Surrogate-model predictions

{"compound": "Pnma IrGe(001) on P4mm BaTiO3(100)", "method": "ML-estimated r²SCAN+rVV10", "remark": "this method failed a lab check: work of separation", "work of separation W_sep [J/m2]": 1.22}
{"compound": "Pb(001) on top of N-terminated Ti3AlN(111)", "method": "ML-estimated r²SCAN+rVV10", "remark": "this method has passed no lab check, and failed one on pairs that react", "work of separation W_sep [J/m2]": 1.18}
{"compound": "Fm-3m Pd(100) on R-3c Ba3W2O9(01-12)", "method": "ML-estimated r²SCAN+rVV10", "remark": "this method failed a lab check: work of separation", "work of separation W_sep [J/m2]": 0.79}
{"compound": "MoO3(100) (Pnma)/BeSe(110) (F-43m) junction", "method": "ML-estimated r²SCAN+rVV10", "work of separation W_sep [J/m2]": 0.56}
{"compound": "BaWO4(001) (I4_1/a)/AgLaOS(001) (P4/nmm) junction", "method": "ML-estimated r²SCAN+rVV10", "work of separation W_sep [J/m2]": 0.7}
{"compound": "P63/mmc ZrNi3(0001) on I4/mmm In(101)", "method": "ML-estimated r²SCAN+rVV10", "work of separation W_sep [J/m2]": 2.59}
{"compound": "V3Sb(111) (Pm-3n)/MoSe2(0001) (P6_3/mmc) junction", "method": "ML-estimated r²SCAN+rVV10", "remark": "this method failed a lab check: work of separation", "work of separation W_sep [J/m2]": 1.23}
{"compound": "PtSb(10-10) (P6_3/mmc)/PdGe(111) (Pnma) junction", "method": "ML-estimated r²SCAN+rVV10", "work of separation W_sep [J/m2]": 1.6}
{"compound": "Pt3Si(11-1) (C2/m)/Pt(110) (Fm-3m) junction", "method": "ML-estimated r²SCAN+rVV10", "work of separation W_sep [J/m2]": 3.83}
{"compound": "AlTi4N3(0001) (P6_3/mmc)/BaO2(110) (I4/mmm) junction", "method": "ML-estimated r²SCAN+rVV10", "remark": "this method failed a lab check: work of separation", "work of separation W_sep [J/m2]": 4.84}
{"compound": "Ca(001) on top of V-terminated V3Si(001)", "method": "ML-estimated r²SCAN+rVV10", "remark": "this method has passed no lab check, and failed one on pairs that react", "work of separation W_sep [J/m2]": 2.01}
{"compound": "NdZn(100) (Pm-3m)/MoN(10-10) (P6_3mc) junction", "method": "ML-estimated r²SCAN+rVV10", "work of separation W_sep [J/m2]": 3.19}
{"compound": "Mn2Au(001) (I4/mmm)/BP(110) (F-43m) junction", "method": "ML-estimated r²SCAN+rVV10", "remark": "this method failed a lab check: work of separation", "work of separation W_sep [J/m2]": 2.63}
{"compound": "P63mc AlN(0001)A on I-42d MgSiAs2(100)", "method": "ML-estimated r²SCAN+rVV10", "work of separation W_sep [J/m2]": 3.65}
{"compound": "Co(10-10) (P6_3/mmc)/Ta2Se3(10-1) (P2_1/m) junction", "method": "ML-estimated r²SCAN+rVV10", "work of separation W_sep [J/m2]": 1.29}
{"compound": "Fm-3m Cu(110) on P3121 BeF2(10-10)", "method": "ML-estimated r²SCAN+rVV10", "remark": "this method failed a lab check: work of separation", "work of separation W_sep [J/m2]": 0.58}